Rough figures, taken from calculations and perturbed at random.

Based on approximate PBE0, the charge-state transition level (0/−1) referenced to the VBM for the Cu_{i}-Si_{Hf} associate in monoclinic HfO2 is estimated at about 5.58 eV.
The entry for the O_{i}-O_{i} associate in beta-Ga2O3 (C2/m) (remark: O_i–O_i(-4) may not be converged) records the approximate DFT-HSE06 binding energy of the complex (EF at the CBM, energy released on pairing) as about 0.44 eV.
[approximate DFT-HSE06] The metastable charge-state transition level (+1/0) under the CBM for the Ta_{Zr}-Sr_{Zr} associate in monoclinic ZrO2 (P21/c) (remark: the host may rearrange around Sr_Zr–Ta_Zr(+1)) is 3.76 eV.
In approximate DFT-r2SCAN, the barrier to long-range migration in three dimensions associated with diffusion of the Si_{Ta}-V_{Ta} complex in rock-salt TaC (Fm-3m) (remark: The lowest form has the vacancy as far from the guest as the definition allows, so they may repel, and be kept together only by the definition) is 4.2 eV.
Approximate DFT-r2SCAN puts the segregation energy E_seg from the In0.5Ga0.5As interior for sulfur substituted for arsenic at the interface of In0.5Al0.5As grown on In0.5Ga0.5As(001) (0.72×10¹⁴/cm²) at about 0.05 eV.
Evaluating the Gibbs energy of GB segregation for Cl dissolved in Ir at 550 K with approximate DFT-r2SCAN gives about -1.71 eV.
At the approximate DFT-r2SCAN level, the relative energy (Si site in bulk-like Si0.75Ge0.25 vs. main interface site) for Ga_Ge or Ga_Si at the interface between Si and the Si0.75Ge0.25(001) substrate (1.66×10¹⁴/cm²) (remark: the alloy is an ordered stand-in) is about 0.1 eV.
Approximate DFT-r2SCAN predicts the segregation energy E_seg from the In0.5Al0.5P interior for bismuth substituted for phosphorus at the interface of In0.5Al0.5P grown on In0.5Ga0.5P(001) (1.55×10¹⁴/cm²) to be about -0.12 eV.
The approximate DFT-r2SCAN prediction for the energy of the lowest-lying structure found with net charge 0 and pair distance 3.88 Å, referenced to the closest pair of the Nb_{Zr}-N_{O} associate in monoclinic ZrO2 (P21/c) is about 0.32 eV.
Result for the N_{O}-Al_{Ge} associate in argutite (GeO2) (remark: Al_Ge–N_O(+4) may not be converged; N_O(+5) can rearrange into a lower defect; N_O(+5) may not be converged; the host may rearrange around N_O(+5)), approximate DFT-HSE06 level, binding energy of the complex (EF at the VBM, energy released on pairing): 3.43 eV.
The approximate HSE06 + spin-orbit coupling value of the ΔSBH for electrons for interstitial selenium occupying a film void with 2 Ti, 4 Ge and 3 Si neighbours (site 1) in wide model 3 of the amorphous Ti0.50(Si,Ge)0.50-on-Si0.5Ge0.5 contact is about 0.0 eV.
